ML estimates for known or invented materials (not simulated directly).

Within ML-r2SCAN, RbAgC2 [P4/mmm] (remark: without LO-TO splitting) is found to have a top optical phonon of 1943 cm⁻¹.
Within ML-r²SCAN with HSE06 band edges, Na on In's site in NaInO2 [I212121] (remark: further charges may be stable) is found to have a transition level above valence band (0/-1) of 1.2 eV.
Within an ML model of a dielectric-dependent hybrid + SOC, the YScO₃/SrTiO₃ heterojunction, coherently strained to (001)-oriented PbSnO₃ (remark: this method failed a lab check) is found to have a hole barrier from the first layer into the second of -0.4 eV.
Within ML-r²SCAN with HSE06's shift, non-crystalline (GeO₂)₀.₉₂₅(Ta₂O₅)₀.₀₇₅ (remark: a learned potential made the glass; this method failed a lab check) is found to have a predicted Tauc gap of 5.1 eV.
Within an ML model of a dielectric-dependent hybrid + SOC, the PbZrO₃/BiScO₃ heterojunction, coherently strained to (001)-oriented Ba₀.₅Sr₀.₅Zr₀.₇₅Sn₀.₂₅O₃ (remark: this method failed a lab check) is found to have a hole barrier from the first layer into the second of 0.1 eV.
Within ML-HSE06 on a learned potential's paths, vacancy-mediated O self-diffusion in Ba₃Er₄O₉ [R32] (ion charge: -2, path: the easiest) is found to have a migration barrier of 0.6 eV.
Within ML-r2SCAN, the SrSiO₃ (01-12) surface [R3c] is found to have an ionization potential of 5.3 eV.
Ti₃Fe₇BiC₃N₂ [P6₃/mmc] was studied in ML-r2SCAN, where its mean linear thermal expansion at 300 K equals 10 ppm/K.